an ML model of the study of a defect (r²SCAN+rVV10, against HSE06's band edges) predicts that vanadium-site molybdenum in monoclinic V$_{2}$O$_{5}$ (space group C2/m, #12) (remark: further charges may be stable) has a defect formation energy at mid-gap under the most favorable growth conditions of -0.89 eV.
ML-r²SCAN predicts that a (0001)-oriented surface of trigonal Y$_{2}$Au$_{6}$Al (space group P$\bar{3}$, #147) has an E$_{vac}$ − E$_{F}$ of 4.22 eV.
ML-r²SCAN predicts that WNiB (space group P-1) has an estimated band gap of 0.00 eV.
ML-r²SCAN gives the dilute limit of Al doping in Cu a solution energy E$_{sol}$ (elemental solute reference) of -0.76 eV.
ML-HSE06 gives cubic Sr$_{3}$Mn$_{5}$O$_{12}$ (space group Ia$\bar{3}$d, #230) an estimated band gap of 1.31 eV.
ML-r²SCANh predicts that rhombohedral NiAl$_{6}$ZrO$_{12}$ (space group R$\bar{3}$, #148) has a formation energy per atom of -3.16 eV per atom.
ML-r²SCAN and r²SCAN+rVV10 gives AlCdSi2As5 (space group P21) a total (electronic + ionic) dielectric constant of 13.2.
ML-r²SCAN+rVV10 gives a (100)-oriented surface of cubic LiBaCl$_{3}$ (space group Pm$\bar{3}$m, #221) a surface energy γ of 0.44 J/m2.
ML-r²SCAN+rVV10 gives a two-layer AuOsS$_{4}$ slab (remark: this method failed a lab check) a work of separation of 0.473 J/m2.
ML-HSE06 predicts that oxygen-site chlorine in triclinic Y$_{4}$Hf$_{3}$O$_{12}$ (space group P$\bar{1}$, #2) (remark: further charges may be stable) has a (1-/0) thermodynamic transition level above the valence band edge of 5.38 eV.
ML-r²SCAN predicts that the (0001) surface of Rb2Sn2SbP (space group P3m1) has an ionization potential (IP) of 1.59 eV.
ML-r²SCAN predicts that trigonal BiGaUO$_{6}$ (space group P312, #149) has a total (electronic + ionic) dielectric constant of 34.6.
ML-HSE06 predicts that melt-quenched amorphous Ga$_{7}$Ge$_{59}$S$_{8}$Te$_{26}$ (remark: a learned potential made the glass) has an estimated bandgap without tail states of 1.44 eV.
ML-r²SCAN predicts that Ti$_{4}$P$_{3}$ on InAlAs$_{2}$(001) has a specific interfacial energy of 0.79 J/m2.
ML-r²SCAN gives orthorhombic Ti$_{2}$HfGa$_{3}$ (space group Cmmm, #65) a plasma energy ħω_p of 4.60 eV.
ML-r²SCAN predicts that crystalline Ti$_{3}$Hf deposited on amorphous HfSiO$_{4}$, interfacial oxygen 4.5 nm⁻² (remark: a learned potential made the glass; this method failed a lab check) has an effective work function (EWF) of 3.92 eV.